Crystal, Symmetry, System, Theory, Remark, Result
CaLaFeVO6, Pc, "neutral missing La atom, La-rich", ML-r2SCAN+U, -, formation energy 8.1 eV
NiSiLaSbO6, Cm, temperature: 300 K, ML-DFT (r2SCAN), -, isotopically pure lattice thermal conductivity 2.0 W/(m K)
Zn4P6ON12, I-43m, Al on Zn's site, ML-hybrid DFT (HSE06), further charges may be stable, transition level above valence band (+1/0) 3.9 eV
(20-1)-oriented Au6Ga5 surface, Cm, -, ML-DFT (r2SCAN), -, surface energy 0.7 J/m²
Sc3Au9Hf2, Immm, -, ML-DFT (r2SCAN), -, plasma frequency 3.5 eV
Na solute in Ti at 800 K, -, -, ML-DFT (r2SCAN), -, free energy of segregation to grain boundaries -0.3 eV
MgMn3(BS3)4, R32, -, ML-r2SCAN+U, -, formation energy -0.7 eV per atom
CsDySe2, R-3m, -, "ML-r2SCAN, quasi-harmonic to first order", -, mean linear thermal expansion at 300 K by r2SCAN 15 10⁻⁶/K
inverse spinel magnesium gallate, P4122, "interstitial H, at the allowed chemical potentials that minimize its formation energy", ML-r2SCAN with HSE06 band edges, further charges may be stable, formation energy with Fermi level in mid gap 0.7 eV
Sc2FePt5B2, P4/mbm, "neutral missing Fe atom, Fe-rich", ML-DFT (r2SCAN), -, formation energy 0.3 eV
Ti2Fe3Nb(SbO4)6, R3, -, ML-r2SCAN+U, -, shear modulus 82 GPa
amorphous Na0.11As0.38Se0.51, -, -, ML-r2SCAN with HSE06's shift, a learned potential made the glass; this method failed a lab check, predicted Tauc gap 1.6 eV